## Cr2GaLiO8 in C2/m, at 300 K
ML-r²SCAN results
isotopically pure lattice thermal conductivity: 2.3 W/(m K)

## ordered BaZr0.5Ti0.5N2 in P4mm, at 300 K
ML-r²SCAN results
isotopically pure lattice thermal conductivity: 6 W/(m K)

## MnO5PtSr2 in I4/mcm, at 300 K
ML-r2SCAN+U results
isotopically pure lattice thermal conductivity: 2.5 W/(m K)

## C3La2N6 in C2/c, at 300 K
ML-r²SCAN results
isotopically pure lattice thermal conductivity: 4 W/(m K)